Output of a DFT surrogate for real and hypothetical materials (not calculations).

BaCaSi in Pnma, #62, Znᵢ | an ML model of the study of a defect (r²SCAN, against HSE06's band edges) (remark: further charges may be stable) | defect's formation energy in mid-gap, under the growth that favours it 1.03 eV
Ca₃V₂O₈ in R3̄m, #166, temperature: 300 | ML-r2SCAN | mean lattice thermal conductivity with one isotope of each element at 300 K by the Boltzmann equation in r2SCAN 1.57 W/(m K)
Cs2NaNi3RhSe6 in R-3m | ML-r2SCAN | formation energy -0.78 eV per atom
In0.5Ga0.5As0.9375P0.0625/AlAs0.6875Sb0.3125 on In0.375Al0.625As(001) | ML-HSE06 with spin–orbit coupling (remark: this method failed a lab check) | electron barrier from the first layer into the second 0.70 eV
Ni₃Si/GaAs(110) Schottky contact | ML-r²SCAN with HSE06 band edges (remark: this method failed a lab check) | electron barrier 0.55 eV
CrCo₃Ni in P1̄, #2, (010) surface | ML-RPBE | adsorption energy of O by RPBE -0.69 eV
YIn5Pt in P4/mmm | ML-r2SCAN | predicted band gap 0.00 eV
Al2CoP3O12 in C2/m, C on P's site, in the growth that favours it most | ML-r²SCAN with HSE06 band edges (remark: further charges may be stable) | formation energy with Fermi level in mid gap 2.44 eV